Machine-learning estimates, not calculations

{"formula": "rock-salt MgO", "case": "nearest-neighbor pair of a Na interstitial and substitutional Ge on the Mg sublattice", "xc": "ML-predicted HSE06", "binding energy associated with Ge_Mg(-2) + Na_i(+1) → Ge_Mg–Na_i(-1) [eV]": 1.36}
{"formula": "beta-Si3N4", "sg": "P63/m", "case": "first-neighbour pair formed by O on the N sublattice and the Ga_Si substitutional defect", "xc": "ML-HSE06", "complex binding energy, Ga_Si(-1) + O_N(-1) → Ga_Si–O_N(-2) [eV]": -0.15}
{"formula": "bulk 2H-MoS2", "case": "Al_Mo-Re_Mo complex", "xc": "ML-predicted HSE06", "binding energy (positive if they attract) (Fermi level at mid-gap) [eV]": 0.9}
{"formula": "wurtzite AlN", "sg": "P63mc", "case": "Cd on the Al site paired with substitutional Sc on the Al sublattice", "xc": "ML-HSE06", "binding energy (positive if they attract) (Cd_Al(+1) + Sc_Al(0) → Cd_Al–Sc_Al(+1)) [eV]": 0.07}
{"formula": "3C-SiC", "case": "one F atom in an interstitial position as a nearest neighbour of Zn at a site normally held by C", "xc": "ML-estimated HSE06", "Fermi-level-dependent binding energy at the valence band's top [eV]": 1.32}
{"formula": "zinc-blende GaAs", "sg": "F-43m", "case": "Cl on As's site next to O on As's site", "xc": "surrogate HSE06", "defect-pair binding energy for Cl_As(+2) + O_As(-1) → Cl_As–O_As(+1) [eV]": 1.24}
{"formula": "silicon", "case": "nearest-neighbor pair of a Cr atom at an interstitial site and Ag at a Si site", "xc": "estimated HSE06", "binding energy for Ag_Si(0) + Cr_i(+1) → Ag_Si–Cr_i(+1) [eV]": 1.03}
{"formula": "zinc-blende ZnSe", "case": "vacancy left by a missing Zn atom and one O atom in an interstitial position side by side", "xc": "ML-HSE06", "binding energy for v_Zn(0) + O_i(+1) → v_Zn–O_i(+1) [eV]": 1.08}
{"formula": "α-Al2O3", "case": "one Li atom in place of a host Al atom as a nearest neighbour of a single As atom replacing O", "xc": "ML-estimated HSE06", "binding energy, neutral complex from neutral partners [eV]": 4.54}
{"formula": "zinc-blende InP", "sg": "F-43m", "case": "F at a P site next to substitutional P on the In sublattice", "xc": "surrogate HSE06", "fixed-charge binding energy for F_P(0) + P_In(+1) → F_P–P_In(+1) [eV]": 1.77}
{"formula": "zinc-blende CdTe", "case": "carbon on the tellurium site paired with phosphorus replacing a tellurium atom", "xc": "ML-predicted HSE06", "complex binding energy, C_Te(0) + P_Te(-1) → C_Te–P_Te(-1) [eV]": 0.35}
{"formula": "monoclinic HfO2", "case": "C_Hf-Li_i pair", "xc": "ML-HSE06", "neutral binding energy [eV]": 2.8}
{"formula": "β-Ga2O3", "case": "Cu on Ga's site next to F on O's site", "xc": "ML-HSE06", "neutral complex dissociation energy [eV]": 3.51}
{"formula": "HfZrO4", "sg": "Pc", "case": "Sc atom occupying a Zr site beside substitutional Sc on the Hf sublattice, an ordered alloy", "xc": "ML-estimated HSE06", "binding energy, neutral complex from neutral partners [eV]": 0.86}
{"formula": "In0.5Ga0.5As, with In and Ga in alternate (001) planes (the real alloy is mostly random)", "case": "nearest-neighbour pair of Sc on the In sublattice and one F atom in place of a host As atom", "xc": "ML-HSE06", "charge-conserving binding energy for F_As(0) + Sc_In(0) → F_As–Sc_In(0) [eV]": 0.52}
{"formula": "rutile TiO2", "case": "interstitial Li next to interstitial Ti", "xc": "ML-estimated HSE06", "charge-conserving binding energy for Li_i(+1) + Ti_i(+2) → Li_i–Ti_i(+3) [eV]": 0.1}
{"formula": "rhombohedral LaAlO3", "sg": "R-3c", "case": "complex of Mg at a La site and Na substituting for Al", "xc": "ML-estimated HSE06", "binding energy (positive if they attract) (Mg_La(0) + Na_Al(+2) → Mg_La–Na_Al(+2)) [eV]": 1.23}
{"formula": "alpha-quartz GeO2", "sg": "P3121", "case": "N at an interstitial site neighboring vanadium at an interstitial site", "xc": "ML-HSE06", "binding energy for Fermi level at the host's own trapped hole's level (energy cost of separating the pair) [eV]": -2.28}
{"formula": "InGaZnO4", "sg": "P2/m", "case": "Sr-on-Ga substitution as a nearest neighbour of Sn on the In sublattice, an ordered alloy", "xc": "ML-predicted HSE06", "complex binding energy for total charge 0 [eV]": 0.35}
{"formula": "cubic Y2O3", "sg": "Ia-3", "case": "Ta replacing an Y atom paired with a K interstitial", "xc": "estimated HSE06", "binding energy (positive if they attract) (Ta_Y(+1) + K_i(+1) → Ta_Y–K_i(+2)) [eV]": 0.04}
{"formula": "zinc-blende ZnS", "sg": "F-43m", "case": "Ca substituting for Zn adjacent to the Mg-on-Zn substitution", "xc": "estimated HSE06", "neutral-state association energy [eV]": 0.02}
{"formula": "bixbyite In2O3", "sg": "Ia-3", "case": "first-neighbour pair formed by substitutional Sn on the In site and Cl occupying one O site", "xc": "ML-estimated HSE06", "binding energy evaluated at the conduction band's bottom [eV]": -0.67}
{"formula": "cubic boron arsenide", "case": "pair made of Hf substituting for B and vanadium at an interstitial site", "xc": "ML-estimated DFT-HSE06", "pair binding energy (energy released on pairing) for neutral defects [eV]": 0.64}
{"formula": "bulk 2H-WS2", "case": "Nb at a site normally held by W and the Lu-on-W substitution on neighbouring sites", "xc": "estimated HSE06", "binding energy with the Fermi level at the conduction band's bottom [eV]": -0.64}